These calculated values have been blurred a little, so none is exact.

Based on approximate HSE06 + spin-orbit coupling, the electron barrier from the first layer into the second for AlP0.875Sb0.125/GaAs0.375P0.625 on Al0.125Ga0.875P(001) is estimated at 0.80 eV.
This section concerns the InGaAs (In content 75%)/InAlP (In content 87.5%) heterojunction, strained to InP (001), whose electron barrier from the first layer into the second in approximate HSE06 + spin-orbit coupling is 0.59 eV.
With the approximate HSE06 + spin-orbit coupling functional, the electron barrier from the first layer into the second for the SiGe (Ge content 9.375%)/SiGe (Ge content 87.5%) heterojunction, strained to Si0.75Ge0.25 (001) works out to about 0.46 eV.
The electron barrier from the first layer into the second that approximate HSE06 + spin-orbit coupling assigns to Al0.125Ga0.875As0.3125P0.6875/Al0.5Ga0.5P on GaP(001) is about -0.5 eV.
Note on the Si/Ge heterojunction, strained to Si0.25Ge0.75 (001): electron barrier from the first layer into the second with approximate HSE06 + spin-orbit coupling is about 0.7 eV.
